Surrogate-model predictions

At the surrogate r²SCAN+rVV10 level, the Ru(10-11) [P6_3/mmc]/BaMg2P2(0001) [P-3m1] interface (remark: this method failed a lab check: work of separation) shows a work of separation of 2.35 J/m².
According to surrogate r²SCAN+rVV10, a Ta(110) coating on HfSi(111) (remark: this method has passed no lab check, and failed one on pairs that react) has a work of separation of 3.74 J/m².
At the surrogate r²SCAN+rVV10 level, the CdSe(11-20) [P6_3mc]/SrWO4(101) [I4_1/a] interface shows a work of separation of 0.46 J/m².
At the surrogate r²SCAN+rVV10 level, the ThTe(111) [Pm-3m]/Mo2N(101) [I4_1/amd] interface shows a work of separation of 3.28 J/m².